Estimates, from a fitted model

# ML-estimated forbidden gap [eV]; ML-estimated total thermal conductivity [W m⁻¹ K⁻¹]; ML-estimated modulus of rigidity [gigapascals]; ML-estimated volume per atom [Å³/atom]; ML-estimated Debye temperature [K]
CsBaTbSe3 = 2.83 1.13 18.9 33.9 184
Ba0.96N0.04B6 = 2.36 22.1 130 11.02 775
Mo0.69W0.31S0.76O1.24 = 1.72 24.2 63 13.95 367
SrMgPb0.94Ni0.06Se4 = 1.38 0.60 17.6 27.6 191
SnO0.05S0.95 = 1.14 1.19 20.9 24.3 222
BaCuSbSe2.97Te0.03 = 1.45 0.58 18.7 27.3 193
KTa2AsS10 = 1.97 1.21 11.8 23.8 197
K2.91Rb0.09Nb2AsSe11 = 1.51 0.74 10.4 27.9 173
Pb0.2Sn0.8Se = 0.44 0.79 22.2 27.3 196
Ba3Ge6N2O12 = 4.38 2.35 39.0 15.16 372
CdAlAsTe = 1.88 4.08 24.8 27.5 232
Sr6PdO8 (Fm-3m) = 2.20 2.93 57 15.72 408
InAgHg2S4 = 1.10 0.82 15.0 24.7 170
Mg4As2O = 1.71 2.94 48.5 17.56 445
Hg0.99Fe0.01S = 1.66 0.99 13.6 24.1 143
Y0.95Gd0.05H3O3 = 5.75 2.91 33.6 8.69 461
NaNdCu2S4 = 1.36 1.21 26.7 19.46 292
RbCd4La5Se12 = 2.10 0.76 22.0 27.6 199
Ca2TaSeNO5 = 3.11 1.41 38.6 14.60 340
Cs0.95Na0.05O1.87 = 2.10 0.86 6.3 24.2 141
BaDy2Er2P2O12 = 6.25 1.71 60 13.08 409
AgIn0.95Sc0.05O2 = 2.71 5.5 34.6 14.53 297
BeEu2Cu2O6 = 2.06 5.0 61 11.41 405
Ga0.3In0.7CuSe2 = 1.15 3.24 24.0 23.5 232